Estimates, from a fitted model

Columns: ML-estimated total thermal conductivity [W/m·K]; ML-estimated characteristic Debye temperature [kelvin]
MgHg2S3 1.0, 190
SnAg2EuSe4 0.53, 160
MnTi2O5 (Cmcm) 3.9, 580
Ag2In2NaKTe5 0.36, 140
Co10CdSb3 10, 300
Li3SbO3 2.2, 380
BeGeAs2 37, 410
NbAg7As4 5.0, 200